Estimated by a model fitted to DFT

formula & method & remark & work per unit area to separate the interface into two free surfaces [J m⁻²] \\
\hline
BaSnO$_3$(110) (Pm$\bar{3}$m) with a Pt$_5$Se$_4$(001) (P2$_1$/c) overlayer & estimated r²SCAN+rVV10 & this method failed a lab check: work of separation & 0.8 \\
SnS$_2$(0001) (P$\bar{3}$m1) with a Mo$_2$GaC(0001) (P6$_3$/mmc) overlayer & estimated r²SCAN+rVV10 & this method failed a lab check: work of separation & 3 \\
SrCaGe(001) (Pnma) with a Ni$_3$Si(111) (Pm$\bar{3}$m) overlayer & estimated r²SCAN+rVV10 & this method failed a lab check: work of separation & 2 \\
Os(10$\bar{1}$0) (P6$_3$/mmc) with a SrTl(110) (Pm$\bar{3}$m) overlayer & estimated r²SCAN+rVV10 & - & 2.7 \\